Machine-learning estimates, not calculations

| formula | space group | case | theory | result |
|---|---|---|---|---|
| wurtzite ZnO | P63mc | Be on Zn's site next to Na on Zn's site | surrogate HSE06 | binding energy Eb (Be_Zn× + Na_Zn′ → (Be_Zn-Na_Zn)′, isolated defects minus complex) 0.18 eV |
| 2H-MoS₂ | P6₃/mmc, no. 194 | Sc-Ti pair (Sc_Mo–Ti_Mo) | ML-predicted HSE06 | binding energy Eb (neutral defects, isolated defects minus complex) 0.22 eV |
| β-Ga2O3 | C2/m | Na on Ga's site next to Zr on Ga's site | ML-HSE06 | binding energy Eb (neutral defects, isolated defects minus complex) 3.72 eV |
| diamond-cubic Ge | - | Sb-Se pair (Sb_Ge–Se_Ge) | surrogate HSE06 | binding energy Eb (Sb_Ge• + Se_Ge•• + 2 e⁻ → (Sb_Ge-Se_Ge)•, isolated defects minus complex) 0.34 eV |
| bixbyite In₂O₃ | Ia3̄, no. 206 | Fe-C pair (Fe_In–Cᵢ) | estimated HSE06 | binding energy Eb (neutral defects, isolated defects minus complex) 1.4 eV |
| ordered Hf₀.₅Zr₀.₅O₂ | Pc, no. 7 | Al-Ca pair (Al_Hf–Ca_Hf), modeled as an ordered alloy | ML-predicted HSE06 | binding energy Eb (Al_Hf′ + Ca_Hf′′ → (Al_Hf-Ca_Hf)′′′, isolated defects minus complex) -0.06 eV |
| theta-Al₂O₃ | C2/m, no. 12 | Ca-Ga pair (Ca_Al–Ga_Al) | estimated HSE06 | binding energy Eb (Ca_Al• + Ga_Al× → (Ca_Al-Ga_Al)•, isolated defects minus complex) 0 eV |
| CuAu-I ordered InGaAs2 | P-4m2 | Ca on In's site next to Hf on Ga's site, an ordered alloy | ML-HSE06 | binding energy Eb (EF at midgap, isolated defects minus complex) 0.27 eV |